Approximate values from a learned model (not calculations):

ML-DFT-r2SCAN predicts that tetragonal TiTaNi₁₄ in P4/mmm has a bare conduction-electron plasma energy Ep of 2.80 eV.
ML-r²SCAN+rVV10 with HSE06 band edges predicts that P-3m1 SiTe2(0001) on Pnma SrHfO3(001) (remark: this method failed a lab check) has a barrier height ΦBp of 2.19 eV.
ML-DFT-r2SCAN predicts that monoclinic La₉CoSe₂S₈ in C2/m has a lightness (L*) of 50.4.
ML-DFT-r2SCAN gives VMo7PdAu7 in Cmmm a stiffness coefficient c13 of 154 GPa.
ML-DFT-r2SCAN predicts that monoclinic Ba₃Pd₃Ge₈ in C2/m has an interband part of Im ε(ω) at a photon energy of 1.5 eV of 25.0.
ML-r²SCAN+rVV10 with HSE06 band edges gives a Ta₂B(101) (I4/mcm)/SrZn₂As₂(0001) (P3̄m1) stack, fit 2 (remark: this method failed a lab check) a barrier height ΦBp of 0.62 eV.
ML-DFT-r2SCAN gives orthorhombic KCoO₂ in P2₁2₁2 (evaluated at temperature T = 300 K) a lattice thermal conductivity at a grain size of 100 nm of 2.12 W/(m K).
ML-DFT-r2SCAN gives cubic ordered V₃Ge₀.₅Sn₀.₅ in Pm3̄ an interband part of Im ε(ω) at a photon energy of 0.75 eV of 46.9.